These calculated values have been blurred a little, so none is exact

compound	space group	case	theory	remark	result
polar orthorhombic HfO2	-	Sr at a site normally held by Hf directly beside a single Sr atom replacing Hf	approximate HSE06	-	transition level above valence band (-1/-2) 1.19 eV
4H-SiC	-	single Ti atom replacing Si as a nearest neighbour of the V_Si defect	approximate HSE06	Ti_Si–v_Si(-4) may not be converged; Ti_Si–v_Si can rearrange into a lower defect	-3/-4 transition level relative to the CBM (downward) 0.56 eV
α-Al2O3	-	complex of Zr occupying one Al site and substitutional Cl on the O site at nearest-neighbour separation	approximate HSE06	some electrons of Cl_O–Zr_Al(-3) may be the host's own; the host may rearrange around Cl_O(-1)	binding energy (positive if they attract) (Fermi level at the conduction band's bottom) 1.47 eV
HfZrO4	Pc	substitutional Ta on the Hf site as a nearest neighbour of one Al atom in place of a host Zr atom, an ordered alloy	approximate HSE06	-	defect-pair binding energy for Al_Zr(-1) + Ta_Hf(+1) → Al_Zr–Ta_Hf(0) 0.58 eV
SrTiO3	-	P atom at an interstitial site in the +5 charge state, tetragonal	approximate HSE06	-	activation energy for migration (in all three dimensions) 2.69 eV
monoclinic ZrO2	P21/c	N at a site normally held by O directly beside Nb substituting for Zr	approximate HSE06	N_O–Nb_Zr(+6) may not be converged; N_O–Nb_Zr(+5) may not be converged	+6/+5 thermodynamic level (from VBM) 1.5 eV
hexagonal GaN	-	S in place of one N atom beside C in place of one N atom	approximate HSE06	-	thermodynamic +1/0 level above the valence band -0.16 eV
β-Ga2O3	-	lithium atom at an interstitial site beside substitutional calcium on the gallium sublattice	approximate HSE06	-	energy gain upon Ca_Ga(-1) + Li_i(+1) → Ca_Ga–Li_i(0) 0.87 eV
α-quartz SiO2	P3221	F_i-H_i complex	approximate HSE06	F_i can rearrange into a lower defect	binding energy (positive if they attract) (F_i(-1) + H_i(+1) → F_i–H_i(0)) 2.61 eV
beta-Si3N4	-	vacant Si site	approximate HSE06	v_Si(-4) may not be converged; v_Si can rearrange into a lower defect	ε(-3/-4) above the valence band maximum 3 eV
wurtzite AlN	P63mc	nearest-neighbour pair of a single O atom replacing N and O on the N sublattice	approximate HSE06	-	binding energy (positive if they attract) (O_N(+1) + O_N(+1) → O_N–O_N(+2)) -1 eV
cubic InP	F-43m	complex of Cd on the In sublattice and Mg on the In sublattice at nearest-neighbour separation	approximate HSE06	the host may rearrange around Cd_In–Mg_In(0)	binding energy (positive if they attract) (between neutral defects) 0.44 eV
diamond cubic Si	Fd-3m	one O atom in an interstitial position as a nearest neighbour of the Si monovacancy	approximate HSE06	-	neutral complex dissociation energy 1.82 eV
cubic GaAs	-	C_As substitution next to a N_As substitution	approximate HSE06	-	neutral binding energy -0.41 eV